monoclinic La₃Ga₆Si₄Ni₆Rh₃ (P2/m, monoclinic); ML-r²SCAN; density: 7.70 g/cm³
Ti2FeCo2IrAl2 (P-4m2); ML-r²SCAN; Poisson ratio: 0.244
trigonal CsLaCdBr₆ (P312, trigonal); ML-r2SCAN+rVV10; cohesive energy: 3.41 eV/atom
LaNiP (I41md); ML-r²SCAN; interband ε2 (1.25 eV): 19.0